| Formula | Space group | Case | Method | Remark | Result |
|---|---|---|---|---|---|
| Ba2SrCaO4 | P2/m | (100) surface | ML-RPBE | - | RPBE-calculated adsorption energy E_ads for CH3 1.51 eV |
| GaAl3P4 | P-43m | Si substituting for Ga (Si_{Ga}) | ML-HSE06 hybrid DFT | further charges may be stable | transition level ε(1+/0) measured from the VBM 2.24 eV |
| junction between β-Al0.25In0.25Ga1.5O3 and β-Ga1.5Al0.5O3, strained to β-Al0.25Ga1.75O3 (001) | - | - | an ML model of a dielectric-dependent hybrid + spin-orbit coupling | this method failed a lab check | conduction band offset of the second layer with respect to the first layer 0.40 eV |
| HfMn2Si2 | I4/mmm | Mn and Si on each other's sites, charge: 0 | ML-r2SCAN meta-GGA | - | E_f (close antisite pair) 2.56 eV |
| TiGa2At2 | P4/mmm | - | ML-r2SCAN meta-GGA | - | estimated bandgap 0.00 eV |
| Y5Tl5B4C6S12O18 | C2/c | - | ML-r2SCAN meta-GGA | - | ion-clamped dielectric constant (r²SCAN) 3.99 |
| TaC(100)–ML PtS2 interface | - | - | ML-r2SCAN+rVV10 | - | ideal work of separation (unrelaxed) 1.27 J/m^2 |
| BAs(001) covered by Ni | - | - | ML-r2SCAN meta-GGA | - | interface energy per unit area 1.02 J/m^2 |
| CoF2 | Fm-3m | - | ML-r2SCAN+U and HSE06 | - | static dielectric constant 8.8 |
| ScGaN2 | R-3m | (0001) slab | ML-r2SCAN meta-GGA | - | surface energy γ 1.31 J/m^2 |
| monolayer MoSi2N4 on RhTe2 | - | - | ML-r2SCAN+rVV10 with HSE06 band edges | this method failed a lab check | n-type barrier height 1.43 eV |
| monoclinic CaGa2O4 | - | Si substituting for Ga (Si_{Ga}) | ML-r2SCAN with HSE06 band edges | further charges may be stable | transition level ε(1+/0) measured from the VBM 4.91 eV |
| amorphous B59C26La15 oxynitride with 19% N | - | - | ML-r2SCAN meta-GGA | a learned potential made the glass | static dielectric constant 8.2 |
| AlN(0001) covered by ZrRuSi | - | - | ML-r2SCAN meta-GGA | - | interface energy per unit area 2.03 J/m^2 |
| Li2NiZrO4 | I-4m2 | - | ML-r2SCAN+U | - | estimated bandgap 3.18 eV |
| junction between β-In0.25Al0.75GaO3 and β-Al0.75In0.5Ga0.75O3, strained to β-Al1.5In0.25Ga0.25O3 (010) | - | - | an ML model of a dielectric-dependent hybrid + spin-orbit coupling | this method failed a lab check | valence band offset of the first layer with respect to the second layer -0.05 eV |